Calculated results with some random noise added

| Compound | Space group | Case | Method | Remark | Result |
|---|---|---|---|---|---|
| w-aluminum nitride | - | germanium–silicon defect pair (Ge_Al–Si_Al) | approximate HSE | - | E(2+/0) - E_VBM 3.39 eV |
| α-alumina | R-3c, No. 167 | nitrogen–zinc defect pair (N_O–Zn_Al) | approximate HSE | - | E(0/1-) - E_VBM 2.08 eV |
| cubic carbon | Fd-3m, No. 227 | beryllium on a lattice site | approximate HSE | - | E(0/1-) - E_VBM 0.49 eV |
| orthorhombic hafnium oxide | Pca2_1, No. 29 | tungsten-on-hafnium substitution | approximate HSE | some electrons of W_Hf(-4) may be the host's own; some electrons of W_Hf(-6) may be the host's own; W_Hf(-6) may not be converged; the host may rearrange around W_Hf(-6) | E(4-/6-) - E_VBM 6.1 eV |
| wurtzite gallium nitride | P6_3mc, No. 186 | lithium–sulfur defect pair (Li_Ga–S_N) | approximate HSE | - | E(0/1-) - E_VBM 0.77 eV |
| monoclinic zirconia | P2_1/c, No. 14 | niobium–yttrium defect pair (Nb_Zr–Y_Zr) | approximate HSE | - | E(1-/2-) - E_VBM 4.21 eV |
| beta-silicon nitride | - | oxygen–oxygen defect pair (O_N–O_i) | approximate HSE | - | E(0/1-) - E_VBM 1.75 eV |
| cubic indium oxide | - | nitrogen–fluorine defect pair (N_O–F_i) | approximate HSE | N_O–F_i(+1) can rearrange into a lower defect; the host may rearrange around N_O–F_i(+1); N_O–F_i(0) can rearrange into a lower defect; the host may rearrange around N_O–F_i(0); N_O–F_i can rearrange into a lower defect | E(1+/0) - E_VBM 1.68 eV |
| cubic yttrium oxide | - | zirconium–zirconium defect pair (Zr_Y–Zr_Y) | approximate HSE | - | E(0/1-) - E_VBM 5.52 eV |
| α-quartz silica | P3_221, No. 154 | hydrogen–hydrogen defect pair (H_i–H_i) | approximate HSE | the host may rearrange around H_i–H_i(-2) | E(0/2-) - E_VBM 6.83 eV |